Estimates, from a fitted model

Table. ML-estimated volume per atom [Å³].
IrTlNd2S6 | 22.5
LiHMn3 | 11.35
InSbO4 | 11.87
K<sub>4</sub>SnSb<sub>6</sub> | 37.5
LaH<sub>3</sub>CSeO<sub>7</sub> (P4<sub>1</sub>) | 11.65
Rb4Cu3F10 | 15.43
Mg<sub>2</sub>Ni<sub>5</sub>S<sub>2</sub> | 13.34
K3EuO3 | 20.2
Ce<sub>2</sub>P<sub>2.7</sub>Si<sub>0.3</sub>Pd | 21.5
B₄NdAg₄ | 14.03
SnSbO<sub>3</sub>F | 14.76
Ti<sub>12</sub>Ni<sub>2</sub>C<sub>15</sub>Mo<sub>3</sub>Ge | 10.54
Mn<sub>7</sub>Fe<sub>3</sub>B<sub>8</sub> | 8.78
Sn3Al2Si2 | 23.3
NdCo₄Zn₃O₁₂ | 9.74
MgV<sub>2</sub>O<sub>2</sub>F<sub>8</sub> | 13.88
Gd<sub>2</sub>Mg(SO<sub>4</sub>)<sub>2</sub>(TeO<sub>3</sub>)<sub>2</sub> | 13.59
Sr2CuTe0.97W0.03O6 | 12.47
Sr<sub>2</sub>La<sub>4</sub>ScAgSe<sub>10</sub> | 25.9
CoH14O12P2 | 8.94
K3FeP2S8 | 25.3
Cs<sub>2</sub>Li<sub>14</sub>Pr<sub>3</sub>O<sub>14</sub> | 12.08
Ca<sub>3</sub>PBr<sub>3</sub> (Pm-3m) | 29.0
Nd2Pt3Si5 | 17.35